Estimates for ideal, clean interfaces

estimated r2SCAN+rVV10 predicts that Cmcm VB(010) on I-4 Ni3P(110) has an ideal work of separation (W_sep) of 5.09 J m-2.
estimated r2SCAN+rVV10 gives GdSb (100) with a Mo2N (001) overlayer an ideal work of separation (W_sep) of 3.05 J m-2.
estimated r2SCAN+rVV10 gives P63/mmc AuSn(10-11) on Pmn21 AgCd2GaS4(110) (remark: this method failed a lab check: work of separation) an ideal work of separation (W_sep) of 0.73 J m-2.
estimated r2SCAN+rVV10 gives La (111) on a zinc blende-type BN (110) substrate (remark: this method failed its lab check) a separation work of 1.77 J m-2.
estimated r2SCAN+rVV10 gives P-3m1 Co2AlSi2(0001) on Fm-3m Rb2Te(111) (remark: this method failed a lab check: work of separation) an ideal work of separation (W_sep) of 0.42 J m-2.
estimated r2SCAN+rVV10 predicts that Ca4Bi2O (001) with a Mo3Ge (100) overlayer (remark: this method failed a lab check: work of separation) has an ideal work of separation (W_sep) of 1.71 J m-2.
estimated r2SCAN+rVV10 gives Fm-3m ScB12(100) on I-42d ZnSnAs2(100) (remark: this method failed a lab check: work of separation) an ideal work of separation (W_sep) of 1.29 J m-2.
estimated r2SCAN+rVV10 gives SrCl2 (111) with a Hf2S (0001) overlayer (remark: this method failed a lab check: work of separation) an ideal work of separation (W_sep) of 0.71 J m-2.
estimated r2SCAN+rVV10 predicts that RbCaF3 (110) with a Nb3Ge (110) overlayer (remark: this method failed a lab check: work of separation) has an ideal work of separation (W_sep) of 0.98 J m-2.
estimated r2SCAN+rVV10 predicts that Mo (110) on a PbWO4 (001) substrate (remark: this method failed a lab check: a work of adhesion's change between two substrates) has a separation work of 1.43 J m-2.
estimated r2SCAN+rVV10 gives Ir (111) on a LaGaO3 (120) substrate (remark: this method failed a lab check: a work of adhesion's change between two substrates) a separation work of 1.57 J m-2.
estimated r2SCAN+rVV10 gives P63/mmc Cd(10-11) on I4/mmm ZrAl3(001) an ideal work of separation (W_sep) of 1.89 J m-2.
estimated r2SCAN+rVV10 predicts that Sc2O2S (0001) with a BaSnO3 (100) overlayer has an ideal work of separation (W_sep) of 1.6 J m-2.
estimated r2SCAN+rVV10 gives Ta2Se3 (10-1) with a Li (110) overlayer an ideal work of separation (W_sep) of 1.46 J m-2.
estimated r2SCAN+rVV10 gives CuAlSe2 (101) with a Ca (110) overlayer (remark: this method failed a lab check: work of separation) an ideal work of separation (W_sep) of 1.64 J m-2.
estimated r2SCAN+rVV10 gives BaBr2 (001) with a CaPdF6 (01-12) overlayer an ideal work of separation (W_sep) of 0.42 J m-2.
estimated r2SCAN+rVV10 predicts that HfTe2 (0001) with a ThN (100) overlayer has an ideal work of separation (W_sep) of 1.27 J m-2.
estimated r2SCAN+rVV10 gives Tb (0001) with a TiTe2 (0001) overlayer an ideal work of separation (W_sep) of 2.05 J m-2.
estimated r2SCAN+rVV10 predicts that RbNdO2 (0001) with a Cs2GeF6 (111) overlayer has an ideal work of separation (W_sep) of 0.29 J m-2.
estimated r2SCAN+rVV10 predicts that CdF2 (111) with a Ba3SnO (111) overlayer (remark: this method failed a lab check: work of separation) has an ideal work of separation (W_sep) of 2.18 J m-2.
estimated r2SCAN+rVV10 gives YN (100) with an AgGaSe2 (110) overlayer an ideal work of separation (W_sep) of 0.68 J m-2.
estimated r2SCAN+rVV10 predicts that NbIr3 (110) with a HoMg (110) overlayer has an ideal work of separation (W_sep) of 4.64 J m-2.
estimated r2SCAN+rVV10 predicts that YSi (010) with a Pm (0001) overlayer has an ideal work of separation (W_sep) of 1.75 J m-2.
estimated r2SCAN+rVV10 predicts that ZrSe2 (0001) with a NbSb2 (001) overlayer (remark: this method failed a lab check: work of separation) has an ideal work of separation (W_sep) of 1.25 J m-2.